Estimates, from a fitted model

For each compound: ML-estimated hardness [GPa]; ML-estimated linear coefficient of thermal expansion [10⁻⁶ K⁻¹]; ML-estimated Hill shear modulus [gigapascals]; ML-estimated total thermal conductivity [W/(m K)]; ML-estimated bulk modulus B [GPa]
Bi₂CuS₄ | 1.3, 13.2, 18.4, 0.71, 46.5
ReErGe₄ | 6.4, 11.0, 72, 7.0, 117
CsCeF2S6 (P21/c) | 2.0, 22.2, 9.5, 1.0, 18.5
Ti₂Al₀.₇Sn₀.₃C | 5.3, 9.0, 108, 29, 145
Au₄CrYb | 2.8, 14.5, 37.8, 16, 121
Mo₀.₂CRe₀.₈ | 23, 5.7, 238, 32, 410
HfTi2Al8C9 | 12, 7.5, 127, 8, 185
Ir₆HfSiS₁₃ | 7.6, 7.2, 60, 4.0, 132
Si₂Pd | 8, 11.2, 46.9, 29, 139
Ti₀.₇₁₂₈Tm₀.₃₆₇₂Nb₀.₉Cr₄.₀₂ (#227) | 9, 7.4, 73, 25, 191
La₀.₄Ho₂.₆NbO₇ | 9, 9.2, 77, 0.9, 138
NiPr₆S₂ (#189) | 2.7, 14.0, 22.9, 2.3, 55
Nb₂In | 3.8, 8.2, 71, 20, 146
Au₂Hf | 2.2, 10.7, 48.3, 11, 167
Ti₃B₂ | 19, 8.4, 137, 38, 181
RhNiFeSi | 4.6, 11.6, 70, 18, 207
Ti₂Si | 14, 9.8, 99, 31, 141
Ti3N2 | 12, 8.0, 127, 23, 224
RuNiCoFe | 1.8, 10.4, 81, 55, 191
Sb₄BiSi₃ | 2.9, 10.5, 19.8, 5.7, 41.8
Al₄K₄P₁₉ | 3.9, 17.8, 17.1, 2.8, 24.6
ZnCu2Sn3Se5S3 | 2.3, 10.4, 21.8, 1.4, 48.2
NdVTaTiZrSi5 (Fm-3m) | 11, 9.2, 95, 5.5, 135
HfNbLa | 2.0, 7.3, 24.5, 9, 66
Co₁.₁₇Cr₀.₈₃FeGe (#225) | 6.8, 12.0, 73, 6.1, 196
Sn₆Zn₃Al₂O₁₈ | 10, 6.5, 74, 5.2, 180
NdAl₁.₄₄Si₀.₅₆ | 5.4, 11.7, 55, 15, 79
MoNbTaTe | 4.7, 8.3, 61, 16, 140
Ru₃YB | 8.0, 7.7, 87, 18, 207
Bi₀.₈₈Yb₀.₁₂NO₃ | 2.0, 20.5, 16.9, 1.1, 37.3
SmTe2 | 1.8, 14.8, 28.4, 17, 62
Y₀.₀₂La₀.₉₈Ho₂NbO₇ (#63) | 8, 9.6, 76, 0.9, 134